Surrogate-model predictions

Q: What does ML-predicted HSE06 hybrid DFT give for substitutional La on the Zn site complexed with a Zn vacancy defect in ZnGaInO4 [P2/m] (compositionally ordered alloy)?
A: The pair binding energy (positive means attraction) for neutral defects is 2.75 eV.

Task: estimate the ML-estimated HSE06 hybrid DFT result for substitutional Be on the Hf site complexed with substitutional C on the O site in ferroelectric orthorhombic HfO2 (remark: shallow levels aren't counted).
Answer: transition level (+2/0) above Ev 3.69 eV

Q: What does ML-estimated r2SCAN meta-GGA give for Si-vacancy-assisted migration of Si-site Y in fluorite-type CoSi2 [Fm-3m]?
A: The migration barrier is 2.38 eV.

Q: What does ML-predicted HSE06 hybrid DFT give for substitutional S on the O site complexed with substitutional Sn on the In site in bixbyite In2O3?
A: The pair binding energy (positive means attraction) for S_O (q = +6) + Sn_In (q = +1) ⇌ (S_O-Sn_In) (q = +7) is -1.85 eV.

Task: estimate the ML-predicted HSE06 hybrid DFT result for substitutional F on the O site complexed with interstitial Li in rutile GeO2 [P42/mnm] (remark: shallow levels aren't counted).
Answer: transition level (+2/0) below Ec 0.09 eV

Task: estimate the surrogate HSE06 hybrid DFT result for substitutional Ta on the Ga site complexed with interstitial vanadium in beta-Ga2O3 [C2/m] (remark: shallow levels aren't counted).
Answer: donor level (+1/0) above Ev 3.88 eV

Task: estimate the ML-predicted HSE06 hybrid DFT result for substitutional N on the O site complexed with substitutional Si on the O site in rhombohedral AlLaO3 [R-3c].
Answer: pair binding energy (positive means attraction) for N_O (q = -1) + Si_O (q = -1) ⇌ (N_O-Si_O) (q = -2) 0.11 eV

Task: estimate the ML-estimated HSE06 hybrid DFT result for substitutional Al on the W site complexed with a S vacancy defect in tungstenite (WS2) [P63/mmc].
Answer: pair binding energy (positive means attraction) for Al_W (q = -1) + Vac_S (q = 0) ⇌ (Al_W-Vac_S) (q = -1) 0.42 eV

Task: estimate the ML-predicted HSE06 hybrid DFT result for interstitial Be next to interstitial Cu in C [Fd-3m].
Answer: pair binding energy (positive means attraction) for EF at the CBM 1.4 eV

Q: What does ML-predicted r2SCAN meta-GGA give for migration of the Au interstitial in Ge (-1 charge state)?
A: The migration barrier is 0.55 eV.

Task: estimate the ML-estimated HSE06 hybrid DFT result for substitutional Br on the S site complexed with a S vacancy defect in zinc-blende ZnS (remark: shallow levels aren't counted).
Answer: acceptor ionization energy (0/-1) 2.8 eV

Q: What does ML-estimated HSE06 hybrid DFT give for interstitial Cl complexed with interstitial H in sinoite (Si2N2O) (remark: shallow levels aren't counted)?
A: The transition level (0/-2) above Ev is 4.9 eV.